amorphous Si81La10B9 oxynitride with 13% N / ML-DFT-r2SCAN (remark: a learned potential made the glass) / ε(0): 5.99